Approximate values from a learned model for possibly hypothetical materials:

ML-HSE06 run on Ba₃PbI₈ (P-1, #2) finished: predicted bandgap = 3.82 eV
ML-r2SCAN run on Ru (P63/mmc), dilute Ga solute finished: heat of solution with respect to the pure elemental solute = -0.06 eV
ML-GW (G₀W₀@HSE06) run on Li₆Hg₃Te₂SeI₆ (P2₁, #4) finished: predicted bandgap = 3.71 eV
ML-r2SCAN run on ZrAs/β-Ga₂O₃(-201) finished: areal energy density of the interface = -2.31 J m-2